{"formula": "TiSiO3", "sg": "R3c, #161", "xc": "ML-r2SCAN+U, with HSE06's ε∞", "static dielectric constant": 16}
{"formula": "CrAs3Zn3", "sg": "R-3m", "xc": "ML-r²SCAN", "formation energy [eV/atom]": -0.2}
{"formula": "Ba3Ca3Zr3Ta4O22", "sg": "I4mm, #107", "xc": "ML-r²SCAN", "remark": "without LO-TO splitting", "highest zone-center phonon [cm-1]": 886}
{"formula": "CdGaPSe", "sg": "R3m", "xc": "ML-r²SCAN", "bulk modulus [GPa]": 67}
{"formula": "amorphous (SnO2)0.635(SiO2)0.307(B2O3)0.058", "xc": "ML-r2SCAN+rVV10", "remark": "a learned potential made the glass", "density [g/cm³]": 4.8}
{"formula": "La2Sc2Se3S3", "sg": "P1", "xc": "ML-r²SCAN", "shear modulus [GPa]": 34}
{"formula": "Cu4Pt", "sg": "I4/m, #87", "case": "(121) face", "xc": "an ML model of the study of adsorption in HSE06 (starting from r2SCAN's structures)", "adsorption energy of HCOO by HSE06 [eV]": -1.1}
{"formula": "BaMoO4(001) (I41/a) on a SnTe(100) (Fm-3m) substrate", "xc": "ML-r2SCAN+rVV10 with HSE06 band edges", "valence offset (film less substrate) [eV]": -4.4}
{"formula": "Ag2SnF6", "sg": "Pnnm, #58", "case": "(100) face", "xc": "ML-r²SCAN", "surface energy [J/m2]": 0.2}
{"formula": "CuPd(110)–CaO(001) interface", "xc": "ML-r2SCAN+rVV10", "remark": "this method failed a lab check", "work of separation [J/m²]": 1.1}
{"formula": "SrTiO3/CaHfO3 interface, pseudomorphic on PbTiO3(001)", "xc": "an ML model of a dielectric-dependent hybrid + spin-orbit coupling", "remark": "this method failed a lab check", "hole barrier from the first layer into the second [eV]": 0.7}
{"formula": "Sc4SnS8", "sg": "R3m, #160", "xc": "ML-r²SCAN", "static dielectric constant": 15}